Compound  Space group  System  Functional  Remark  Result
NaTlPbO4  Imma  -  ML-r2SCAN  -  effective mass of electrons 0.272 m_e
C10H14ZnN4O4(021) slab  P-1  -  ML-r²SCAN+rVV10  -  specific surface energy 0.19 J/m²
AlCd on top of amorphous Al2O3, interfacial oxygen 7 nm⁻²  -  -  ML-r2SCAN  a learned potential made the glass; this method failed a lab check  metal gate effective work function 4.13 eV
1L-PtS2 supported on Fe (110)  -  -  ML-r²SCAN+rVV10  -  Wad (unrelaxed) 2.03 J/m²
BaSnTe2  R-3m  antisite Sn on the Ba sublattice (Sn_Ba)  ML-r²SCAN+rVV10 with HSE06 band edges  further charges may be stable  donor level (+/0) above Ev 0.03 eV
non-crystalline Si–B–C–H (32 at.% Si, 15 at.% B, 9 at.% C and 44 at.% H, 2.725 g/cc)  -  -  ML-r2SCAN  a learned potential made the glass  dielectric constant κ (static) 14.2
BiGa31O48  P1  neutral O vacancy, O-rich  ML-r2SCAN  -  defect formation energy 3.81 eV
interface of ZnMgS (Zn content 6.25%) with Al0.8125Ga0.1875As0.875Sb0.125, coherently strained to (001)-oriented GaAs  -  -  ML-HSE06 with spin–orbit coupling  this method failed a lab check  conduction band offset (second layer relative to the first layer) -0.15 eV
K2CAsPO7  P21/m  neutral vacancy on the O sublattice (V_O), μ_O at the O-rich limit  ML-r2SCAN  -  defect formation energy 3.06 eV
CoNi3  P4/mmm  (111) surface  ML-r2SCAN  -  workfunction 4.94 eV
La3Au3Bi4  I-43d  Mg on La's site  ML-HSE06  further charges may be stable  acceptor level (0/-) above Ev 0.00 eV
LaRhGe2  Cmcm  neutral vacancy on the La sublattice (V_La), μ_La at the La-rich limit  ML-r2SCAN  -  defect formation energy 4.84 eV
PbSnO3/Sr0.5Pb0.5TiO3 on La0.5Y0.5ScO3(001)  -  -  an ML model of a dielectric-dependent hybrid with spin–orbit coupling  this method failed a lab check  conduction band offset (second layer relative to the first layer) -0.11 eV
P-4m2 Ga2AsP(100) [zincblende (110)] on Pm-3m Po(100), fit 2  -  -  ML-r²SCAN+rVV10  this method failed a lab check  ideal work of separation (W_sep) 0.59 J/m²
Mg8Ir2Sn  Immm  Sn_Ir + Ir_Sn antisite pair, charge: 0  ML-r2SCAN  -  formation energy of a pair of neighbouring anti-site defects 1.01 eV
Cs2KGaAs2  Pnma  -  ML-HSE06  -  predicted bandgap 1.45 eV
Ca4CdS5(001) slab  Immm  from the bulk band edges  ML-HSE06  -  valence band maximum below the vacuum level 5.47 eV
La5Sm2Rh  P21/m  (102) surface  ML-PBEsol  -  specific surface energy 0.81 J/m²
Os (0001) deposited on ThO2 (111)  -  -  ML-r²SCAN+rVV10 with HSE06 band edges  -  n-type Schottky barrier 2.70 eV
CdS (0001) covered by V2Ga5  -  -  ML-r²SCAN with HSE06 band edges  this method failed a lab check  n-type Schottky barrier 0.13 eV
non-crystalline Sc0.71Zr0.15Si0.07Ti0.07O1.645  -  -  ML-r²SCAN+rVV10  a learned potential made the glass  elastic modulus (E) 133 GPa
GaNb3N6  P21/m  -  ML-r²SCAN, quasi-harmonic to first order  -  average linear CTE at 300 K (r2SCAN) 8.6 ×10⁻⁶ K⁻¹
interface of In0.125Ga0.875As0.375P0.625 with AlGaAs (Al content 37.5%), coherently strained to (001)-oriented GaAs  -  -  ML-HSE06 with spin–orbit coupling  this method failed a lab check  conduction band offset (second layer relative to the first layer) 0.10 eV
MgTiGeO5  P21/c  -  ML-HSE06  -  predicted bandgap 4.70 eV